Crystal  Space group  System  Functional  Remark  Result
Bi3 Pb1 Tl4  #140  -  ML-DFT (r2SCAN)  -  shear elastic modulus 9.4 GPa
Ag11 Ca1 Hg4 Sc4  #51  (100) surface plane  ML-DFT (r2SCAN)  -  surface energy γ 0.98 J m⁻²
Ba2 O2 S1 Se1 Zn2  #156  -  ML-r²SCAN+rVV10  -  CBM effective mass 0.28 m_e
CuFe5P8  C2/m  (100) surface  ML-DFT (r2SCAN)  -  surface energy γ 1.37 J m⁻²
In0.5Al0.5As0.9375Sb0.0625/Si heterojunction, pseudomorphic on Ge0.875Sn0.125(110)  -  -  ML-HSE06 + SOC  this method failed a lab check  conduction band offset E_c(Si) − E_c(In0.5Al0.5As0.9375Sb0.0625) -0.49 eV
ZrPaCuTeO3  P21  -  ML-DFT (r2SCAN)  -  CBM effective mass 3.4 m_e
Al1 Ga7  #225  (211) surface plane  ML-DFT (r2SCAN)  -  work function φ 4.21 eV
Ti10NiSb2AuN  P3m1  -  ML-DFT-PBEsol  -  bulk resistivity at room temperature 121 uOhm cm
Cs2 O12 Pa1 W3  #166  -  ML-DFT (r2SCAN)  -  formation energy from the elements -2.64 eV atom⁻¹
H2C  #166  -  ML-r²SCAN+D4  -  predicted band-gap energy 6.26 eV
La1 Mo1 N3  #33  -  ML-DFT (r2SCAN)  -  low-frequency dielectric constant 62.6
Be3Si2O7  R32  -  ML-hybrid DFT (HSE06)  -  predicted band-gap energy 7.29 eV
Cu9 Ga4 Pt8 Rh3  #65  -  ML-DFT (r2SCAN)  -  formation energy from the elements -0.34 eV atom⁻¹
YSc3O6  Ia-3  Mn on Sc's site  an ML model of the study of a defect (r²SCAN, against HSE06's band edges)  further charges may be stable  E_f(defect) at E_F = (E_V + E_C)/2 for the most favorable chemical potentials 0.68 eV
a-Al2O3 with a crystalline Ta3Zr overlayer  -  -  ML-DFT (r2SCAN)  a learned potential made the glass  unrelaxed work of separation 3.46 J m⁻²
amorphous IGTO (In:Sn:Ga = 57:24:19)  -  -  ML-r²SCAN+rVV10  a learned potential made the glass  energy of formation -1.81 eV atom⁻¹